{"formula": "Nb2Al3InGeO12", "sg": "P21/m", "xc": "ML-r²SCAN+rVV10", "formation enthalpy [eV per atom]": -2.78}
{"formula": "K12Zn5GeS12", "sg": "P1", "xc": "ML-r²SCAN+rVV10", "bulk modulus [GPa]": 26.1}
{"formula": "MgBeGa4S8 (magnesium beryllium gallium sulfide)", "sg": "P-3c1", "case": "(01-14) face", "xc": "an ML model of the study of adsorption in HSE06 (starting from r²SCAN's structures)", "energy of hydrogen adsorption with the Heyd–Scuseria–Ernzerhof (HSE06) functional [eV]": 0.42}
{"formula": "Lu2WO6 (lutetium tungsten oxide)", "sg": "P212121", "case": "Mg on the Lu site (Mg(Lu))", "xc": "ML-r²SCAN with HSE06 band edges", "remark": "further charges may be stable", "E(0/-1) - E_VBM [eV]": 1.26}
{"formula": "Cs6CdGeSb4", "sg": "P21/m", "case": "H in an interstitial position (H(i))", "xc": "an ML model of the study of a defect (r²SCAN+rVV10, against HSE06's band edges)", "remark": "further charges may be stable", "defect formation energy at mid-gap under the most favorable growth conditions [eV]": 1.01}
{"formula": "NbCuSi4SnPd", "sg": "P21/m", "xc": "ML-r²SCAN", "bulk resistivity at room temperature [μΩ cm]": 30.5}
{"formula": "Cs2RbTlCl4 (cesium rubidium thallium chloride)", "sg": "P2/m", "xc": "ML-r²SCAN+rVV10", "electron band mass [m0]": 0.68}
{"formula": "BaY2Si2O7F2", "sg": "P-1", "case": "Zr on the Y site (Zr(Y)), defect formation energy minimized over growth conditions", "xc": "ML-r²SCAN with HSE06 band edges", "remark": "further charges may be stable", "midgap formation energy [eV]": -0.15}